Machine-learning estimates, not calculations

{"formula": "wurtzite GaN", "case": "extra, interstitial gallium atom paired with a hydrogen interstitial", "xc": "ML-predicted HSE06", "remark": "shallow levels aren't counted", "thermodynamic +2/0 level above the valence band [eV]": 2.55}
{"formula": "rutile TiO2", "case": "F on O's site next to Ta on Ti's site", "xc": "ML-estimated HSE06", "charge-conserving binding energy for F_O(0) + Ta_Ti(0) → F_O–Ta_Ti(0) [eV]": -0.04}
{"formula": "4H-SiC", "case": "single Mg atom replacing Si directly beside the Cu_i defect", "xc": "ML-HSE06", "binding energy (Fermi level at the conduction band's bottom) [eV]": 0.77}
{"formula": "In2O3", "case": "W on interstitial sites in charge state +2, bixbyite", "xc": "estimated r2SCAN", "migration barrier [eV]": 1.88}
{"formula": "Si", "case": "defect pair of an interstitial vanadium atom and a substitutional N dopant", "xc": "ML-HSE06", "association energy (positive if bound) for E_F = E_v + E_g/2 [eV]": 1.91}
{"formula": "monoclinic HfO2", "case": "Lu on Hf's site next to interstitial N", "xc": "ML-HSE06", "binding energy associated with Lu_Hf(-1) + N_i(+3) → Lu_Hf–N_i(+2) [eV]": 1.11}
{"formula": "alpha-Al2O3", "case": "iron on the aluminum site next to an extra, interstitial potassium atom", "xc": "ML-predicted HSE06", "remark": "shallow levels aren't counted", "depth of the 0/-1 level below the CBM [eV]": 1.31}
{"formula": "α-quartz SiO2", "case": "Na_Si substitutional defect in the first coordination shell of Al occupying one Si site", "xc": "surrogate HSE06", "remark": "shallow levels aren't counted", "-3/-4 charge-state transition energy above the VBM [eV]": 5.18}
{"formula": "molybdenite (MoS2)", "sg": "P63/mmc", "case": "Cl_S-O_S complex", "xc": "ML-estimated HSE06", "energy released by the reaction Cl_S(+1) + O_S(0) → Cl_S–O_S(+1) [eV]": 0.16}
{"formula": "fluorite CaF2", "case": "Co_i defect and the H interstitial side by side", "xc": "estimated HSE06", "remark": "shallow levels aren't counted", "transition level above valence band (-1/-2) [eV]": 8.91}
{"formula": "monoclinic ZrO2", "sg": "P21/c", "case": "nearest-neighbor pair of substitutional P on the Zr sublattice and Na substituting for Zr", "xc": "ML-HSE06", "binding energy (positive if they attract) (Na_Zr(-1) + P_Zr(+1) → Na_Zr–P_Zr(0)) [eV]": 1.29}
{"formula": "bixbyite Sc2O3", "case": "first-neighbour pair formed by Ni occupying one Sc site and the K-on-Sc substitution", "xc": "estimated HSE06", "pair binding energy (K_Sc(-2) + Ni_Sc(-2) → K_Sc–Ni_Sc(-4)) [eV]": -0.45}
{"formula": "bulk 2H-WSe2", "case": "As_W-Cl_Se pair", "xc": "ML-estimated HSE06", "pair binding energy at total charge 0 [eV]": 0.88}
{"formula": "zinc-blende CdTe", "case": "Sc-on-Cd substitution directly beside P substituting for Cd", "xc": "estimated HSE06", "remark": "shallow levels aren't counted", "+2/0 ionization level above the VBM [eV]": 1.02}
{"formula": "wurtzite AlN", "sg": "P63mc", "case": "Ga_Al-Sb_Al complex", "xc": "ML-predicted HSE06", "binding energy of the complex formed via Ga_Al(0) + Sb_Al(+2) → Ga_Al–Sb_Al(+2) [eV]": 0}
{"formula": "HfZrO4", "sg": "Pc", "case": "Ta occupying one Zr site next to Zn substituting for Hf, an ordered alloy", "xc": "ML-estimated HSE06", "binding energy for Ta_Zr(-3) + Zn_Hf(-2) → Ta_Zr–Zn_Hf(-5) [eV]": -0.47}
{"formula": "InGaZnO4", "sg": "P2/m", "case": "interstitial Mn next to interstitial vanadium (V, which isn't a vacancy), an ordered alloy", "xc": "estimated HSE06", "remark": "shallow levels aren't counted", "(+4/+5) charge transition level above the VBM [eV]": 1.16}
{"formula": "zinc-blende AlAs", "case": "Ca_Al–V_Al complex, q = -4", "xc": "ML-estimated HSE06", "rate-limiting migration barrier [eV]": 2.13}
{"formula": "ZnTe", "case": "0 state of interstitially diffusing S, zinc-blende", "xc": "surrogate r2SCAN", "energy barrier for diffusion (excluding formation) [eV]": 0.55}
{"formula": "zinc-blende ZnSe", "case": "Zr substituting Zn and migrating via a Zn vacancy in charge state 0", "xc": "surrogate r2SCAN", "energy barrier for diffusion (excluding formation) [eV]": 1.59}
{"formula": "beta-Ga2O3", "sg": "C2/m", "case": "Fe on Ga's site next to Sc on Ga's site", "xc": "ML-estimated HSE06", "complex binding energy for total charge +1 [eV]": 0.11}
{"formula": "zinc-blende GaP", "case": "Ta at a site normally held by Ga with one Si atom in place of a host Ga atom as its nearest neighbour", "xc": "estimated HSE06", "remark": "shallow levels aren't counted", "position of the +3/+2 level above the VBM [eV]": 0.45}
{"formula": "h-BN", "case": "extra, interstitial Cl atom beside B substituting for N", "xc": "ML-HSE06", "Fermi-level-dependent binding energy at the conduction band's bottom [eV]": 0.44}
{"formula": "wurtzite ZnO", "case": "B on Zn's site next to N on O's site", "xc": "ML-estimated HSE06", "binding energy for E_F pinned at the conduction band's bottom [eV]": 1.1}
{"formula": "cuprite (Cu2O)", "case": "nearest-neighbor pair of a hydrogen interstitial and tellurium in place of one oxygen atom", "xc": "ML-HSE06", "energy gain upon Te_O(0) + H_i(0) → Te_O–H_i(0) [eV]": 0.12}
{"formula": "BeO", "case": "Re(i) in the +1 charge state, wurtzite", "xc": "surrogate HSE06", "long-range migration barrier [eV]": 2.27}
{"formula": "C-type Y2O3", "case": "Ge_Y-Se_O complex", "xc": "ML-estimated HSE06", "remark": "shallow levels aren't counted", "+3/+1 level relative to the VBM [eV]": 1.15}
{"formula": "GaAs", "case": "+2 state of diffusing Ta interstitials, zinc-blende", "xc": "ML-estimated r2SCAN", "migration barrier [eV]": 1.9}
{"formula": "beta-Si3N4", "sg": "P63/m", "case": "Ga_Si-Sn_Si complex", "xc": "ML-estimated HSE06", "binding energy of the -1 complex [eV]": -0.09}